Output of a DFT surrogate (not first-principles results).

With ML-r2SCAN+rVV10, we obtain for monoclinic AgCsNaCl3 in P21/m, monoclinic a predicted band gap of 3.1 eV.